crystal, symmetry, functional, estimated electronic band gap [eV]
Ir3VNb4, Pmmm, ML-r²SCAN, 0.00
Ba(IO3)2·H2O, P-1, ML-r²SCAN, 4.24
Ti15O14N7, R3, ML-r²SCAN, 0.00
Sr3V2Pd2W4Au3, Cmcm, ML-r²SCAN, 0.00
Mg2Co7Pd, P4/mmm, ML-r²SCAN, 0.00
Li3AlMo2O14As2, P-1, ML-r²SCAN, 3.30
In2RbSb2, F-43m, ML-r2SCAN+rVV10, 0.00
FeCr2Tl4I4F5, P42/nnm, ML-r2SCAN+U, 1.03